Properties predicted by machine learning for possibly hypothetical materials.

When trigonal Zn₂Y₂MgLa (space group #164) is calculated with ML-DFT (r2SCAN), the imaginary dielectric function ε_2(633 nm) is 20.1.

We ran ML-r2SCAN+rVV10 on triclinic AlGaCdTeSe₃ (space group #1) and found that its zero-point energy is 29.9 meV atom⁻¹.

We ran ML-r2SCAN+rVV10 on triclinic At₃I₂ (space group #1) and found that its density is 6.00 g/cm^3.

We ran ML-DFT (r2SCAN) on MgAg8Hg3Ge4Te8S8 (space group P212121) (at 300 K) and found that its cutoff frequency for 90% of the phonon heat transport is 86 1/cm.

We ran ML-DFT (r2SCAN) on orthorhombic Zn₃Ir₄V (space group #47) and found that its imaginary part of the interband dielectric function at 1.25 eV is 30.5.

When cubic YLa₆Te₈ (space group #225) is calculated with ML-r2SCAN+rVV10, the imaginary dielectric function ε_2(633 nm) is 2.5.

When tetragonal Zn₂RuLa₃ (space group #123) is calculated with ML-DFT (r2SCAN), the CIELAB lightness L* is 81.3.

We ran ML-DFT (r2SCAN) on a (101̄2)-oriented surface of hexagonal CuSmGe (space group #194) and found that its direction-averaged surface stress (tensile positive) is 0.86 N/m.